Within ML-GGA-PBEsol, the yttrium thorium nitride Y3ThN4 (R-3m) is found to have an electron-phonon resistivity at 300 K of 20.9 micro-ohm cm.

Within ML-r²SCAN, the lutetium hafnium titanium nitride Lu3Hf14TiN19 (I4mm) is found to have an electron-phonon resistivity at 300 K of 22.1 micro-ohm cm.

Ce1 O7 P1 Rb1 Ti1 (P21) was studied in ML-r²SCAN, where its hole effective mass equals 6.3 m0.

Within ML-r²SCAN with hybrid band edges, a-GeO2 deposited on GaN (remark: a learned potential made the glass; this method failed a lab check) is found to have an electron injection barrier of 0.94 eV.

O9 Se2 Ta2 (C2/m) was studied in ML-r²SCAN+D4 (remark: without LO-TO splitting), where its highest phonon wavenumber at q = 0 (without LO–TO splitting) equals 1000 cm-1.

PtTa (P21/m) was studied in ML-r²SCAN, where its plasma energy equals 4.99 eV.

the β-Ga1.25Al0.75O3/β-Al1.5In0.25Ga0.25O3 heterojunction, pseudomorphic on β-In0.25Ga1.75O3(−201) was studied in an ML model of a dielectric-dependent hybrid + spin-orbit coupling (remark: this method failed a lab check), where its valence-band offset (β-Al0.75Ga1.25O3 minus β-Al1.5In0.25Ga0.25O3) equals 0.14 eV.

Within ML-r²SCAN, SmNi2Sn3Sb5Pt6 (P-6m2) is found to have a shear modulus μ of 39.9 GPa.

N substituting for S in Cd1 Li2 Pb1 S3 Se1 (R-3c) was studied in ML-HSE (remark: further charges may be stable), where its acceptor level (0/−) above Ev equals 0.66 eV.

Within ML-HSE06 + spin-orbit coupling, AlAs0.1875P0.8125/In0.3125Ga0.6875As0.25P0.75 on AlAs0.5P0.5(001) (remark: this method failed a lab check) is found to have a valence-band offset (AlAs0.1875P0.8125 minus In0.3125Ga0.6875As0.25P0.75) of -0.65 eV.

the strontium gallium protactinium oxide SrGaPaO5 (C2/c) was studied in ML-LDA, where its estimated band gap Eg equals 3.22 eV.

Al2As2Se3S2 (Pmn21) was studied in ML-HSE, where its estimated band gap Eg equals 1.58 eV.

the NbN(100)–ML h-BN interface was studied in ML-r²SCAN+rVV10, where its work of separation without relaxation equals 0.54 J/m².

Within ML-r²SCAN, the potassium beryllium aluminum hydride K10Be2Al3H23 (C2/c) is found to have a hole effective mass of 6.3 m0.

Within ML-r²SCAN with HSE06 band edges, a film of Ca5Si3 on GaN(000-1) (remark: this method failed a lab check) is found to have an n-type barrier height of 1.26 eV.

Within ML-r²SCAN, intermetallic Hf6Cu16Ga7 (P63mc) is found to have a bulk modulus K of 149 GPa.